Ra2Ge [P-3m1] by ML-r²SCAN+rVV10 -> predicted bandgap 0.00 eV